compound, space group, theory, result
Ca-Bi-In compound Ca4BiIn2, Cmcm, ML-r2SCAN, interband imaginary permittivity ε″ at 3 eV 9
HfAlIr2W2, Pmc21, ML-r2SCAN, speed of sound (transverse waves) 2.5 km s⁻¹
CsMgGa2As3, Ama2, ML-r2SCAN, mean atomic volume 27 Å³/atom
Sn3Sb2S5Cl2F2, P4/nmm, ML-HSE06, predicted band-gap energy (incl. SOC) 1.2 eV